{"formula": "TeNS", "sg": "Pm", "case": "Br on S's site, in the growth that favours it most", "xc": "ML-r2SCAN+rVV10 with HSE06 band edges", "remark": "further charges may be stable", "E_f(q = -1, EF = E_VBM) [eV]": 2.37}
{"formula": "Sr3InAs3", "sg": "Cmce", "case": "As on In's site, in the growth that favours it most", "xc": "ML-r2SCAN+rVV10 with HSE06 band edges", "remark": "further charges may be stable", "E_f(q = -1, EF = E_VBM) [eV]": 2.35}